Machine-learning estimates, not calculations

1. P63/mmc PdTe(10-10) on Pnma PdGe(101): ML-predicted r2SCAN+rVV10 work of separation 1.5 J/m²
2. C2/m Nb2Se(100) on P-4m2 InGaP2(100) [zincblende (110)]: ML-predicted r2SCAN+rVV10 (remark: this method failed a lab check: work of separation) work of separation 1.3 J/m²
3. MoO2(001) (P4_2/mnm) with a Nb5Ge3(110) (I4/mcm) overlayer: ML-predicted r2SCAN+rVV10 work of separation 3.2 J/m²
4. CaSb2O6(10-11) (P-31m) with a Fe(111) (Im-3m) overlayer: ML-predicted r2SCAN+rVV10 (remark: this method failed a lab check: work of separation) work of separation 2 J/m²